{"compound": "Ho3AlC3", "space_group": "R3m", "method": "ML-r2SCAN", "remark": "without LO-TO splitting", "highest Γ-point phonon frequency [cm-1]": 797}
{"compound": "SrClF", "space_group": "P4/nmm", "method": "ML-r2SCAN+rVV10", "remark": "without LO-TO splitting", "highest Γ-point phonon frequency [cm-1]": 316}
{"compound": "Ba4CaF10", "space_group": "Aem2", "method": "ML-r2SCAN", "remark": "without LO-TO splitting", "highest Γ-point phonon frequency [cm-1]": 355}
{"compound": "LiCaNpO5", "space_group": "C2/c", "method": "ML-PBEsol+U", "remark": "without LO-TO splitting", "highest Γ-point phonon frequency [cm-1]": 797}